Estimated by a model fitted to DFT

film of iridium(001) on Al-terminated Ti2AlC(0001) | ML-estimated r2SCAN+rVV10 (remark: this method has passed no lab check, and failed one on pairs that react) | work of separation 5.83 J/m²
Cmcm Sr3Sn2O7(100) on Fdd2 Sr3P4(110) | ML-estimated r2SCAN+rVV10 | work of separation 0.81 J/m²